Estimates, from a fitted model

Columns: ML-estimated hardness [HV]; ML-estimated shear modulus [GPa]; ML-estimated volume per atom [Å³ per atom]; ML-estimated compression modulus [GPa]
TbGa3O6 is 1300 74 11.6 163
S12Ta7 is 625 51 18.2 86
CeFe2Si2 is 800 68 16.1 115
DyTa2 is 340 35.5 22 106
GdFe3.96Ga0.4Al7.6 is 784 80 14.9 118
Mn2.95Ga0.65Si0.35 is 710 70 13.2 103
Sn5Y3 is 270 35.8 26 64
cubic Co5Lu3O12 (Ia-3d) is 1600 91 10.5 198